ML estimates for known or invented materials.

Task: estimate the ML-r2SCAN with HSE06 band edges result for a N dopant on a Se site (N_Se) in Na₂PtSe₂ [No. 36] (in the growth that favours it most) (remark: further charges may be stable).
Answer: formation energy with Fermi level at valence band top (charge 0) 3.26 eV

Q: What does ML-r2SCAN with HSE06 band edges give for a F dopant on an O site (F_O) in O₄SnTl₄ [No. 2] (in the growth that favours it most) (remark: further charges may be stable)?
A: The formation energy with Fermi level at valence band top (charge 0) is 0.98 eV.

Task: estimate the ML-r2SCAN with HSE06 band edges result for interstitial Cl in NaY3Cl6F4 [C2/m] (in the growth that favours it most) (remark: further charges may be stable).
Answer: formation energy with Fermi level at valence band top (charge 0) 2.45 eV

Q: What does ML-r2SCAN with HSE06 band edges give for Y on Ca's site in CaCr16P2O48 [C2/m] (in the growth that favours it most) (remark: further charges may be stable)?
A: The formation energy with Fermi level at valence band top (charge 0) is 0.86 eV.

Task: estimate the ML-r2SCAN with HSE06 band edges result for a N dopant on a P site (N_P) in P₃Sr [No. 12] (in the growth that favours it most) (remark: further charges may be stable).
Answer: formation energy with Fermi level at valence band top (charge 0) 1.50 eV

Q: What does ML-r2SCAN+rVV10 with HSE06 band edges give for a Br dopant on a Se site (Br_Se) in ScSe₃Si [No. 148] (in the growth that favours it most) (remark: further charges may be stable)?
A: The formation energy with Fermi level at valence band top (charge 0) is 1.42 eV.

Task: estimate the ML-r2SCAN with HSE06 band edges result for an Al dopant on a Si site (Al_Si) in BaF₆Si [No. 166] (in the growth that favours it most) (remark: further charges may be stable).
Answer: formation energy with Fermi level at valence band top (charge 0) 1.56 eV

Task: estimate the ML-r2SCAN with HSE06 band edges result for a La dopant on a Hg site (La_Hg) in BeHgSe₂ [No. 122] (in the growth that favours it most) (remark: further charges may be stable).
Answer: formation energy with Fermi level at valence band top (charge 0) 2.40 eV

Task: estimate the ML-r2SCAN with HSE06 band edges result for interstitial Hf (Hfᵢ) in Hf₉O₁₆Pd₃Se₈ [No. 51] (in the growth that favours it most) (remark: further charges may be stable).
Answer: formation energy with Fermi level at valence band top (charge 0) 6.37 eV

Task: estimate the ML-r2SCAN+rVV10 with HSE06 band edges result for Se on Pb's site in Rb2Pb2USe6 [C2/m] (in the growth that favours it most) (remark: further charges may be stable).
Answer: formation energy with Fermi level at valence band top (charge 0) 1.10 eV

Task: estimate the ML-r2SCAN with HSE06 band edges result for a Se dopant on a S site (Se_S) in FSY [No. 129] (in the growth that favours it most) (remark: further charges may be stable).
Answer: formation energy with Fermi level at valence band top (charge 0) 0.11 eV

Task: estimate the ML-r2SCAN with HSE06 band edges result for an As dopant on a Ge site (As_Ge) in orthorhombic Ca₂Ge (in the growth that favours it most) (remark: further charges may be stable).
Answer: formation energy with Fermi level at valence band top (charge 0) 0.42 eV